Machine-learning estimates, not calculations

{"formula": "cubic Laves phase MgCu2(100)/face-centered cubic Al(110) interface", "xc": "surrogate r2SCAN+rVV10", "W_sep [J m⁻²]": 2.8}
{"formula": "Na(110) on N-ended MoN(11−20) (δ-MoN structure)", "xc": "surrogate r2SCAN+rVV10", "remark": "this method has passed no lab check, and failed one on pairs that react", "W_sep [J m⁻²]": 1.5}
{"formula": "hexagonal PtSb(10-10)/rhombohedral PdCoO2(01-12) interface", "xc": "surrogate r2SCAN+rVV10", "W_sep [J m⁻²]": 1.1}
{"formula": "Ga(010) on top of Si-terminated Mo3Si(110)", "xc": "surrogate r2SCAN+rVV10", "remark": "this method has passed no lab check, and failed one on pairs that react", "W_sep [J m⁻²]": 2}
{"formula": "P-6m2 WC(10-11) on Pnma Ca2Ge(001)", "xc": "surrogate r2SCAN+rVV10", "remark": "this method failed a lab check: work of separation", "W_sep [J m⁻²]": 2.1}
{"formula": "cubic Ir(100)/SiO2(001) [P4_12_12] interface", "xc": "surrogate r2SCAN+rVV10", "remark": "this method failed a lab check: work of separation", "W_sep [J m⁻²]": 2}
{"formula": "MgCu2-type ScNi2(111)/hexagonal TiSe(10-10) interface", "xc": "surrogate r2SCAN+rVV10", "W_sep [J m⁻²]": 2.3}
{"formula": "Pt(001) on YB-ended YB2(11−21) (aluminium diboride structure)", "xc": "surrogate r2SCAN+rVV10", "remark": "this method has passed no lab check, and failed one on pairs that react", "W_sep [J m⁻²]": 4.7}
{"formula": "cubic MgAg(110)/tetragonal CuAlS2(101) interface", "xc": "surrogate r2SCAN+rVV10", "remark": "this method failed a lab check: work of separation", "W_sep [J m⁻²]": 0.9}
{"formula": "Pm-3m MgAu(100) on I4/mcm Hf2Si(211)", "xc": "surrogate r2SCAN+rVV10", "W_sep [J m⁻²]": 2.8}
{"formula": "hexagonal close-packed Os(10-10)/tetragonal CoPt(101) interface", "xc": "surrogate r2SCAN+rVV10", "W_sep [J m⁻²]": 4.4}
{"formula": "delafossite PtCoO2(0001)/α-GaF3(10-14) interface", "xc": "surrogate r2SCAN+rVV10", "remark": "this method failed a lab check: work of separation", "W_sep [J m⁻²]": 2.3}
{"formula": "Ta(110) on top of B-terminated Ta2B(001)", "xc": "surrogate r2SCAN+rVV10", "remark": "this method has passed no lab check, and failed one on pairs that react", "W_sep [J m⁻²]": 5.4}
{"formula": "hexagonal Co(10-10)/orthorhombic YGe3(010) interface", "xc": "surrogate r2SCAN+rVV10", "W_sep [J m⁻²]": 3.6}
{"formula": "body-centered cubic W(110)/rhombohedral LiPb(10-11) interface", "xc": "surrogate r2SCAN+rVV10", "W_sep [J m⁻²]": 2.3}
{"formula": "bcc Cr(110)/cubic SrMg(110) interface", "xc": "surrogate r2SCAN+rVV10", "W_sep [J m⁻²]": 2.1}
{"formula": "Im-3m Mo(110) on Fm-3m HfN(100)", "xc": "surrogate r2SCAN+rVV10", "W_sep [J m⁻²]": 3.6}
{"formula": "orthorhombic Nb5B6(010)/tetragonal CoPt(001) interface", "xc": "surrogate r2SCAN+rVV10", "W_sep [J m⁻²]": 4.5}
{"formula": "cubic Li2Te(111)/hexagonal Ba4Ta2O9(0001) interface", "xc": "surrogate r2SCAN+rVV10", "W_sep [J m⁻²]": 0.9}
{"formula": "rhombohedral Pt2Te3(0001)/α-Ti2Se(100) interface", "xc": "surrogate r2SCAN+rVV10", "W_sep [J m⁻²]": 1.6}
{"formula": "Pm-3m RuAl(100) on R-3 ZnTiO3(0001)", "xc": "surrogate r2SCAN+rVV10", "remark": "this method failed a lab check: work of separation", "W_sep [J m⁻²]": 1.8}
{"formula": "cuprite Cu2O(110)/skutterudite IrAs3(110) interface", "xc": "surrogate r2SCAN+rVV10", "W_sep [J m⁻²]": 1.7}
{"formula": "cubic Cu3NbS4(100)/cubic perovskite KMgH3(100) interface", "xc": "surrogate r2SCAN+rVV10", "W_sep [J m⁻²]": 0.7}
{"formula": "P-3m1 Ta2C(01-11) on Fm-3m Rb2S(110)", "xc": "surrogate r2SCAN+rVV10", "remark": "this method failed a lab check: work of separation", "W_sep [J m⁻²]": 1.2}
{"formula": "Pm-3m CoAl(111) on Fm-3m Pb(111)", "xc": "surrogate r2SCAN+rVV10", "W_sep [J m⁻²]": 2.7}
{"formula": "pyroxene-type BiGaO3(100)/TiO2(101) [I4_1/amd] interface", "xc": "surrogate r2SCAN+rVV10", "W_sep [J m⁻²]": 1.2}
{"formula": "hexagonal Ta3AlC2(0001)/cubic RbBr(100) interface", "xc": "surrogate r2SCAN+rVV10", "remark": "this method failed a lab check: work of separation", "W_sep [J m⁻²]": 0.6}
{"formula": "hexagonal Zn(10-10)/hexagonal NbSi2(10-11) interface", "xc": "surrogate r2SCAN+rVV10", "W_sep [J m⁻²]": 2.4}
{"formula": "Co(0001) on top of V-terminated V2AlC(0001)", "xc": "surrogate r2SCAN+rVV10", "remark": "this method has passed no lab check, and failed one on pairs that react", "W_sep [J m⁻²]": 5.2}
{"formula": "orthorhombic IrGe(011)/trigonal SiO2(10-10) interface", "xc": "surrogate r2SCAN+rVV10", "remark": "this method failed a lab check: work of separation", "W_sep [J m⁻²]": 1.8}
{"formula": "rhombohedral RhF3(01-12)/orthorhombic Si2N2O(100) interface", "xc": "surrogate r2SCAN+rVV10", "W_sep [J m⁻²]": 3.4}
{"formula": "hexagonal Pt2B(0001)/trigonal MgI2(0001) interface", "xc": "surrogate r2SCAN+rVV10", "remark": "this method failed a lab check: work of separation", "W_sep [J m⁻²]": 0.5}